NbC (100)–1L SnS2 interface by ML-r²SCAN+rVV10 => work per unit area to rigidly separate the interface 1.09 J/m^2
monolayer WSSe (S side down) on Zn(0001) by ML-r²SCAN+rVV10 => work per unit area to rigidly separate the interface 0.45 J/m^2
monolayer phosphorene on Ru(10-10) by ML-r²SCAN+rVV10 => work per unit area to rigidly separate the interface 5.21 J/m^2
Zr (10-10)–1L MoS2 interface by ML-r²SCAN+rVV10 => work per unit area to rigidly separate the interface 3.11 J/m^2
ZrTe2–1L SnS2 interface by ML-r²SCAN+rVV10 => work per unit area to rigidly separate the interface 0.22 J/m^2
NbS2–1L HfSe2 interface by ML-r²SCAN+rVV10 => work per unit area to rigidly separate the interface 0.27 J/m^2
Ti (0001)–1L BiOBr interface by ML-r²SCAN+rVV10 => work per unit area to rigidly separate the interface 2.52 J/m^2
Mg (0001)–1L MoSSe (S side down) interface by ML-r²SCAN+rVV10 => work per unit area to rigidly separate the interface 0.70 J/m^2
monolayer PbI2 on VTe2 by ML-r²SCAN+rVV10 => work per unit area to rigidly separate the interface 0.20 J/m^2
Ti2CCl2–1L GaS interface by ML-r²SCAN+rVV10 => work per unit area to rigidly separate the interface 0.23 J/m^2
Pb (100)–1L WSi2N4 interface by ML-r²SCAN+rVV10 => work per unit area to rigidly separate the interface 0.28 J/m^2
Co (10-10)–1L antimonene interface by ML-r²SCAN+rVV10 => work per unit area to rigidly separate the interface 2.33 J/m^2
TiTe2–1L PbI2 interface by ML-r²SCAN+rVV10 => work per unit area to rigidly separate the interface 0.20 J/m^2
monolayer GeSe on ZrSiS by ML-r²SCAN+rVV10 => work per unit area to rigidly separate the interface 0.36 J/m^2
NiSi2 (110)–1L GaTe interface by ML-r²SCAN+rVV10 => work per unit area to rigidly separate the interface 0.34 J/m^2
Sb (01-12)–1L WSe2 interface by ML-r²SCAN+rVV10 => work per unit area to rigidly separate the interface 0.35 J/m^2
monolayer h-BN on TaC(100) by ML-r²SCAN+rVV10 => work per unit area to rigidly separate the interface 0.42 J/m^2
Ir (111)–1L ZrSe2 interface by ML-r²SCAN+rVV10 => work per unit area to rigidly separate the interface 1.40 J/m^2
Au (110)–1L Bi2Te3 interface by ML-r²SCAN+rVV10 => work per unit area to rigidly separate the interface 0.90 J/m^2
monolayer SnS2 on Ru(10-11) by ML-r²SCAN+rVV10 => work per unit area to rigidly separate the interface 7.18 J/m^2
NbS2–1L ZrSe2 interface by ML-r²SCAN+rVV10 => work per unit area to rigidly separate the interface 0.27 J/m^2
RuAl (110)–1L SnO interface by ML-r²SCAN+rVV10 => work per unit area to rigidly separate the interface 2.01 J/m^2
Rh (111)–1L SnS2 interface by ML-r²SCAN+rVV10 => work per unit area to rigidly separate the interface 3.16 J/m^2
monolayer MoTe2 on Fe(100) by ML-r²SCAN+rVV10 => work per unit area to rigidly separate the interface 1.21 J/m^2